ML estimates.

AgScF4 (P3121, trigonal)
functional: ML-r2SCAN+U
hole mass: 18 m_e

Fe3Ni6Ga (P21/m, monoclinic), (1 0 0)-oriented surface
functional: ML-RPBE
adsorption energy of NH2 by RPBE: -0.2 eV

ZnNbS3F (P-1, triclinic), S_F
functional: ML-r2SCAN with HSE06 band edges
remark: further charges may be stable
transition level above valence band (0/-1): 1.0 eV

amorphous Ti63Al25Nb12 oxide
functional: ML-DFT-r2SCAN
remark: a learned potential made the glass
static dielectric constant: 23

Li2CuIn2 (R-3m)
functional: ML-DFT-r2SCAN
plasma frequency: 6.5 eV

P63mc CdSe(11-20) on Pnma InSbS3(001)
functional: ML-r2SCAN+rVV10
remark: this method failed a lab check
work of separation: 0.2 J/m²

ThTe (110)/HoMg (100) stack
functional: ML-r2SCAN+rVV10
remark: this method failed a lab check
work of separation: 1.8 J/m²

InAlAs2 (110)–ScH2 interface
functional: ML-r2SCAN with HSE06 band edges
remark: this method failed a lab check
electron barrier: 0.3 eV